Surrogate-model predictions

ML-predicted HSE06 gives the interstitial Sn atom carrying total charge +2 in θ-Al2O3 a migration barrier of 1.32 eV.
ML-r2SCAN predicts that S migration by the vacancy mechanism in TaN in P-6m2 (WC-type, on Ta's site, paired with a vacancy of Ta) has a migration barrier of 3.72 eV.
ML-estimated HSE06 gives In on Zn moving with a neighbouring V_Zn carrying total charge -1 in ZnO in P63mc (wurtzite) a migration barrier of 1.35 eV.
estimated r2SCAN gives Zn_Si bound to a nearest-neighbour Si vacancy in charge state -1 in 3C-SiC a migration barrier of 4.14 eV.